Approximate values: calculated results with some random noise added.

This section concerns a Σ5(310) grain boundary in copper with interstices 1 and 2 occupied by oxygen and interstice 3 by carbon, whose segregation energy per defect in approximate DFT-r2SCAN is -0.88 eV.
Turning to a Σ7(123) iridium grain boundary with co-segregated interstitial phosphorus (site 2) and interstitial nitrogen (site 3), the approximate LDA (VASP, on a learned potential's structure, mesh ang: 32) segregation energy per defect amounts to -1.38 eV.
In approximate DFT-r2SCAN, the segregation energy per defect associated with a Σ = 5 (310) boundary in tungsten containing nitrogen in interstitial void 1 is about -1.8 eV.
Here the segregation energy per defect for Cu Σ5(210) GB + C_i (site 1, ×2 cell) is given by approximate r2SCAN (Ansatz, on a learned potential's structure, coarse mesh) as -1.1 eV.
Property: segregation energy per defect; system: a Σ = 7 (123) CSL boundary in molybdenum (second structure) with interstitial carbon in cavity 2; approximate DFT-r2SCAN value: -2.03 eV.
Note that the approximate r2SCAN (Ansatz, on a learned potential's structure, grain ang: 14, mesh ang: 24) segregation energy per defect for a Σ3(112) W grain boundary co-doped with H at interstitial position 3 and Si on the small-volume W site is about 0.2 eV.
For the segregation energy per defect of a Σ5(310) grain boundary in Cu with S in hole 1 and O for its roomy atom, approximate r2SCAN (Ansatz, relaxing) yields about -1.3 eV.
In this work, the segregation energy per defect for the W Σ3(112) grain boundary with Si substituted at the tight site at the approximate r2SCAN (Ansatz, on a learned potential's structure, grain ang: 16, mesh ang: 40, relaxed ang: 10) level is about -0.1 eV.
For reference, the approximate DFT-r2SCAN segregation energy per defect for a Σ3(112) grain boundary in W with H in hole 1 and Si for its roomy atom, in a 3-fold cell is about -0.27 eV.
The approximate r2SCAN (VASP, on a learned potential's structure, cutoff ev: 450, mesh ang: 32) prediction for the segregation energy per defect of a Σ27(115) grain boundary in Cu with substitutional S at the loose site is -0.17 eV.
Applied to the Cu Σ11(332) grain boundary with C at interstitial site 1 and O substituted at the loose site, approximate r2SCAN (Ansatz, on a learned potential's structure, grain ang: 15, mesh ang: 32, relaxed ang: 11) gives the segregation energy per defect as about -1.33 eV.
Checked the approximate DFT-r2SCAN segregation energy per defect for the (111) twist boundary (Σ7 CSL) of Cu with P solute occupying the small-volume host site and got about -0.7 eV.
Based on approximate r2SCAN (VASP, on a learned potential's structure, cutoff ev: 450, mesh ang: 32, semicore: True), the segregation energy per defect for the O-doped Mo Σ3(112) GB (substitution at the open site, 2-fold cell) is estimated at about -0.35 eV.
Within approximate DFT-r2SCAN, the segregation energy per defect for a Σ5(310) grain boundary in Mo with N at interstitial site 1, O at interstitial site 2 and C substituted at the tight site comes to -1.99 eV.
For reference, the approximate r2SCAN (Ansatz, relaxing) segregation energy per defect for the H-decorated Σ7(123) GB in W (interstitial position 1) is -1.19 eV.
The approximate r2SCAN (VASP, grain ang: 13.5, mesh ang: 32, relaxed ang: 9) functional places the segregation energy per defect for a Σ27(115) cobalt grain boundary with boron replacing the host atom at the crowded site at -1.48 eV.
The approximate HSE06 (Ansatz, on a learned potential's structure, coarse mesh) functional places the segregation energy per defect for a Σ3(112) W grain boundary co-doped with H (interstitial site 1) and Si (spacious substitutional site) at -0.49 eV.
Approximate DFT-r2SCAN predicts the segregation energy per defect for the Cu Σ11(113) GB in a 2× supercell with a loose-site vacancy and S substituting for Cu at the tight site to be about -0.28 eV.
